These calculated values have been blurred a little, so none is exact

alpha-alumina in No. 167, yttrium–carbon complex (Y_Al–C_Al) | approximate HSE06 hybrid DFT (remark: C_Al–Y_Al(-5) can rearrange into a lower defect; C_Al–Y_Al(-5) has rearranged away from the named sites; the host may rearrange around C_Al–Y_Al(-5); C_Al–Y_Al(-5) may not be converged; the host may rearrange around C_Al(-3)) | binding energy (positive if they attract) (C_Al(-3) + Y_Al(0) + 2 e⁻ → C_Al–Y_Al(-5)) 3.93 eV
m-hafnium oxide, strontium–tin complex (Sr_Hf–Sn_Hf) | approximate HSE06 hybrid DFT (remark: the host may rearrange around Sn_Hf–Sr_Hf(0); the host may rearrange around Sr_Hf(0)) | binding energy (positive if they attract) (between neutral defects) 0.07 eV